Compound & Symmetry & Method & Result \\
\hline
ZrAg$_{2}$F$_{6}$ & P$\bar{6}$2m & ML-DFT (r2SCAN) & maximum longitudinal piezoelectric voltage coefficient 105 mV m/N \\
Hg$_{2}$In$_{3}$CdCa$_{6}$ & Fm$\bar{3}$m & ML-r2SCAN+rVV10 & mean atomic volume 27.5 Å3/atom \\